Rough figures, taken from calculations and perturbed at random

* monoclinic ZrO2, Sc on Zr's site next to Sc on Zr's site: approximate HSE06 transition level above valence band (0/-2) 1.18 eV
* HfZrO4 in Pc, 1NN complex of the W-on-Hf substitution with a vacancy left by a missing O atom, an ordered alloy: approximate HSE06 0/-2 level relative to the VBM 4.58 eV
* 4H-SiC, C_Si-C_Si pair: approximate HSE06 ε(+2/+1) − E_V 0.2 eV